Predictions of a model fitted to DFT for known or invented materials (not first-principles results):

formula	space group	system	theory	ΔE for site exchange of a nearby atom pair [eV]
CuGaO5P	#62	copper–gallium anti-site defect pair, charge: 0	ML-DFT (r2SCAN)	0.93